Estimated by a model fitted to DFT

Crystal	Space group	System	Method	Result
monoclinic zirconium dioxide	-	interstitial vanadium next to Zr-site In	surrogate HSE06	association energy for In<sub>Zr</sub>[-1] + vanadium<sub>i</sub>[+2] -> (In<sub>Zr</sub>-vanadium<sub>i</sub>)[+1] (energy released on pairing) 0.75 eV
molybdenite (molybdenum disulphide)	#194	S vacancy next to Mo-site Ge	ML-HSE06	association energy for Ge<sub>Mo</sub>[-1] + V<sub>S</sub>[0] -> (Ge<sub>Mo</sub>-V<sub>S</sub>)[-1] (energy released on pairing) 0.81 eV
zinc-blende SiGe	-	interstitial F next to Ge-site Sb, alloy in an ordered configuration	ML-predicted HSE06	association energy for E<sub>F</sub> at the CBM (energy released on pairing) 0.45 eV
cubic indium(III) oxide	-	In-site Sr next to In-site Mo	ML-estimated HSE06	association energy for Mo<sub>In</sub>[+2] + Sr<sub>In</sub>[-1] -> (Mo<sub>In</sub>-Sr<sub>In</sub>)[+1] (energy released on pairing) 0.95 eV